Estimates, from a fitted model

Columns: ML-estimated Debye temperature θ_D [kelvin]; ML-estimated highest optical phonon frequency [cm-1]; ML-estimated enthalpy of formation [eV/atom]; ML-estimated modulus of rigidity [GPa]
intermetallic LuBiPd₂ = 174 150 -0.82 27.3
intermetallic Al₂Ni (Fddd) = 497 360 -0.48 59
Ag5Ba0.1O6Pb1.9 = 188 530 -0.56 18.1
PrSb₃Ru = 238 220 -0.68 42.3
EuOBiS₂ = 227 440 -1.71 32.2
Hf2W = 221 160 -0.06 55
lanthanum iridium oxide (La₂Ir₂O₇) = 391 650 -2.30 66
TiIrIn4 = 228 230 -0.36 45.9
intermetallic LuY₆In₆ = 208 170 -0.59 24.3
LiPRu = 368 480 -0.71 51
GaBAs₀.₀₅P₀.₉₅ = 546 750 -0.23 80
scandium iron silicide (Sc₂Fe₉Si₉) = 617 460 -0.51 109
YbScH6Ir = 340 1800 -0.62 40.0
Ge₅NiSb₃ = 277 230 -0.11 37.2
Hf₂SiC = 410 610 -0.91 111
zirconium copper rhenium germanide (ZrCu₁₅ReGe₄) = 320 300 -0.10 59